A fitted model's guesses for known or invented materials:

* Sr9ThZr2O15 (P3m1): ML-r2SCAN ε_∞ (r2SCAN) 3.59
* CoPb on an a-HfSiO4 substrate, interfacial oxygen 2 nm⁻²: ML-r2SCAN (remark: a learned potential made the glass; this method failed a lab check) eWF 4.64 eV